Output of a DFT surrogate for possibly hypothetical materials

orthorhombic P4Se3 (tetraphosphorus triselenide) (space group Pnma, No. 62), (010) face / ML-r²SCAN+rVV10 / γ_surf: 0.15 J/m2
tetragonal BaF35Mg9ORb17 (space group I4mm, No. 107) / ML-HSE06 hybrid DFT / estimated band gap Eg: 4.73 eV
monoclinic Ba2O5Sr2Zn (space group P21/m, No. 11) / ML-r2SCAN meta-GGA / formation enthalpy: -2.61 eV/atom
monoclinic In3ScSe6 (space group C2/m, No. 12), vacancy on the scandium sublattice / ML-HSE06 hybrid DFT (remark: further charges may be stable) / charge-state transition level (0/-) referenced to the VBM: 0.45 eV
orthorhombic ZnGeN2(010) on a tetragonal MoO2(101) substrate / ML-r²SCAN+rVV10 (remark: this method failed a lab check) / work per unit area to separate the interface into two free surfaces: 2.66 J/m2
monoclinic Bi (bismuth) (space group C2/m, No. 12), dilute Co impurity / ML-r²SCAN+rVV10 / solution energy relative to the elemental solute: 1.84 eV
(113) tetragonal B6BaO surface (space group P4/mmm, No. 123) / ML-r2SCAN meta-GGA / γ_surf: 1.79 J/m2
(011) orthorhombic NSnSr3 surface (space group Cmmm, No. 65) / ML-r²SCAN+rVV10 / γ_surf: 0.76 J/m2
film of Nb3V on a-ZrO2 / ML-r2SCAN meta-GGA (remark: a learned potential made the glass; this method failed a lab check) / EWF: 3.89 eV
cubic Y3Al5O12(110)/tetragonal GeO2(110) interface / ML-r²SCAN+rVV10 with HSE06 band edges / valence-band edge of Y3Al5O12 above that of GeO2: 0.55 eV
B2Nb5Si T2 phase / ML-r2SCAN meta-GGA / shear modulus: 155 GPa
HfS2 (space group Fd-3m), F on S's site, in the growth that favours it most / ML-r²SCAN with HSE06 band edges (remark: further charges may be stable) / defect formation energy E^f for a mid-gap Fermi level: -0.39 eV
monoclinic AlSbO4 (aluminum antimonate) (space group C2/m, No. 12) / ML-HSE06 hybrid DFT / static relative permittivity: 8.9
β-tungsten, dilute Al impurity / ML-r2SCAN meta-GGA / solution energy relative to the elemental solute: 0.01 eV
amorphous Hf72P28 oxide / ML-r2SCAN meta-GGA (remark: a learned potential made the glass) / εs: 12.6
rhombohedral Li2O6SSe (space group R3, No. 146) / ML-r2SCAN meta-GGA / K0: 43.2 GPa
Ge(100)–Nb3Pb interface / ML-r²SCAN with HSE06 band edges (remark: this method failed a lab check) / Schottky barrier height for electrons: 0.53 eV
Ga2AsSb(110)–Lu3Si5 interface / ML-r2SCAN meta-GGA / interface energy E_int: 0.15 J/m2
(11-20) rhombohedral PbSeSnTe surface (space group R3m, No. 160) / ML-r2SCAN meta-GGA / E_vac − E_VBM: 4.56 eV
(10-1) monoclinic Na2NiO4Pb surface (space group P2/m, No. 10), from the bulk band edges / ML-HSE06 hybrid DFT / E_vac − E_VBM: 5.59 eV
orthorhombic Ga6HfV5 (space group Cmmm, No. 65) / ML-r2SCAN meta-GGA / plasma energy: 3.29 eV
BaZr0.75Sn0.25O3/LaInO3 heterojunction, (001) orientation, at the in-plane lattice constant of PbSnO3 / an ML model of a dielectric-dependent hybrid+SOC (remark: this method failed a lab check) / conduction-band edge of LaInO3 above that of BaZr0.75Sn0.25O3: -0.32 eV
triclinic BaSeO3 (barium selenite) (space group P-1, No. 2) / ML-r2SCAN meta-GGA / high-frequency dielectric constant: 3.22
(10-1) monoclinic MgS2Se4Sn2 surface (space group P21, No. 4) / ML-r2SCAN meta-GGA / E_vac − E_VBM: 5.82 eV